Rough figures, taken from calculations and perturbed at random

cubic GaP, Cd at a Ga site paired with Cd at a Ga site by approximate HSE06 => thermodynamic charge transition level (-1/-2) from the valence band 0.78 eV
4H-carborundum, substitutional Cl on the C site next to substitutional vanadium on the Si site by approximate hybrid DFT (HSE06) => pairing energy (energy released on pairing) for Cl_C²⁺ + vanadium_Si⁻ -> (Cl_C–vanadium_Si)⁺ 1.49 eV
zinc-blende AlAs, carbon on the arsenic site next to interstitial hydrogen by approximate HSE06 => binding energy (positive if they attract) (Fermi level at the valence band's top) 1.35 eV
InGaZnO4 (space group P2/m), Al on Ga's site next to Sn on Ga's site, an ordered alloy by approximate HSE06 => binding energy of the neutral pair 0.03 eV
monoclinic HfO2, nearest-neighbor pair of N at an O site and Mg on the Hf site by approximate HSE06 (remark: Mg_Hf–N_O(+3) has rearranged away from the named sites) => transition level above valence band (+3/+2) 0.9 eV
SnO2 (space group P42/mnm), interstitial tantalum diffusion, rutile, charge +3 by approximate r2SCAN (remark: At the lowest form or the saddle a carrier is only weakly bound, and spreads over much of the supercell) => long-range migration barrier (within the (0 0 1) plane) 1.79 eV
zinc-blende GaAs, S_As-Te_As pair by approximate HSE06 (remark: the host may rearrange around S_As–Te_As(0)) => neutral-state association energy 0.17 eV
wurtzite AlN, substitutional Sc on the Al sublattice beside Ca substituting for Al by approximate HSE06 => binding energy (positive if they attract) (Ca_Al(0) + Sc_Al(0) → Ca_Al–Sc_Al(0)) -0.13 eV
h-BN, Si on B's site by approximate HSE06 => +1/0 thermodynamic level (from VBM) 3.75 eV
β-Si3N4, Si vacancy and the O_i defect side by side by approximate HSE06 (remark: the host may rearrange around v_Si–O_i(-5); v_Si–O_i(-5) may not be converged; the host may rearrange around v_Si–O_i(-6); v_Si–O_i(-6) may not be converged; v_Si–O_i can rearrange into a lower defect) => E_C − ε(-5/-6) 0.92 eV
diamond cubic Si (space group Fd-3m), Bi-on-Si substitution and Sn substituting for Si side by side by approximate HSE06 => binding energy of the neutral pair -0.39 eV
GaN, +2 state of the W interstitial, wurtzite, unpaired electrons: 2 by approximate r2SCAN => migration barrier (within the (0 0 1) plane) 1.06 eV